Al1 Ga4 Zn7 in P-3m1 / ML-r2SCAN / Drude plasma frequency 9.5 eV
Fm-3m MgSe(100) on P4/mmm CoPt(001) / ML-r2SCAN+rVV10 (remark: this method failed a lab check) / work of separation W_sep 1.7 J/m²
junction between Zn0.875Cd0.125Se and Si0.125Ge0.875 on Ge(110) / ML-HSE06 + spin-orbit coupling (remark: this method failed a lab check) / band offset CBM(Si0.125Ge0.875) − CBM(Zn0.875Cd0.125Se) 0.0 eV
KZnF3 (110) on top of AlAs (110) / ML-r2SCAN+rVV10 with HSE06 band edges / band offset VBM(KZnF3) − VBM(AlAs) -4.3 eV
S3 Te1 Zn4 in I-42m, temperature: 300 / ML-r2SCAN / directionally averaged lattice thermal conductivity κ_l at 300 K for a monoisotopic composition (Peierls–Boltzmann equation, r2SCAN) 16 W/m-K
Al5 As2 In5 Sb8 in P2, (12-3) slab / ML-r2SCAN / surface formation energy 0.6 J/m²
junction between Si0.84375Ge0.15625 and Si0.9375Ge0.0625 on Si(001) / ML-HSE06 + spin-orbit coupling (remark: this method failed a lab check) / band offset VBM(Si0.84375Ge0.15625) − VBM(Si0.9375Ge0.0625) 0.1 eV
junction between InAs and In0.0625Al0.9375Sb on In0.0625Ga0.9375Sb(001) / ML-HSE06 + spin-orbit coupling (remark: this method failed a lab check) / band offset CBM(In0.0625Al0.9375Sb) − CBM(InAs) 1.4 eV